Machine-learning estimates, not calculations

Calculations on a nearest-neighbor pair of Pd substituting for C and B replacing a C atom in 4H-SiC with ML-HSE06 yield a neutral-state association energy of 1.6 eV.

Calculations on N migration by the interstitial mechanism in HfO2 (space group P21/c) (monoclinic, charge +3) with ML-predicted HSE06 yield an activation energy for migration of 1.87 eV.

Calculations on the +2 state of Cu_i in θ-Al2O3 with surrogate HSE06 yield a diffusion barrier of 0.31 eV.